monoclinic Ca2LaSbO6 (space group Pc, no. 7)
functional: ML-r2SCAN shifted to the HSE06 gap
n∞: 1.89

trigonal AcYGeBr2 (space group P3m1, no. 156)
functional: ML-r2SCAN+SOC
conduction-band spin-splitting constant α: 0.1512 eV Å